Surrogate-model predictions

Q: What does ML-hybrid DFT (HSE06) give for a F interstitial defect neighboring a vanadium interstitial defect in 2H-WSe₂?
A: The binding energy of the complex for EF at the VBM (isolated defects minus complex) is 0.84 eV.

Q: What does ML-hybrid DFT (HSE06) give for the Ga–vacancy complex (Ga_P–V_P) in zinc-blende InP?
A: The binding energy of the complex for neutral pair from neutral constituents (isolated defects minus complex) is 1.21 eV.